Estimated by a model fitted to DFT

At the ML-HSE06 level, interstitial C next to interstitial F in monoclinic HfO2 in P21/c (remark: shallow levels aren't counted) shows a transition level above valence band (-1/-3) of 3.93 eV.

According to ML-predicted HSE06, the Cu interstitial adjacent to a Na-on-Al substitution in alpha-Al2O3 (remark: shallow levels aren't counted) has a transition level above valence band (-1/-3) of 7.88 eV.

According to ML-predicted HSE06, a Se-on-O substitution adjacent to a C-on-O substitution in rutile SnO2 (remark: shallow levels aren't counted) has a transition level above valence band (+6/+4) of 1.19 eV.

At the ML-HSE06 level, the H interstitial adjacent to the Cr interstitial in Si (remark: shallow levels aren't counted) shows a transition level above valence band (+1/0) of 0.24 eV.

According to estimated HSE06, N on C's site next to Pd on C's site in 3C-SiC in F-43m (remark: shallow levels aren't counted) has a transition level above valence band (0/-1) of 1.7 eV.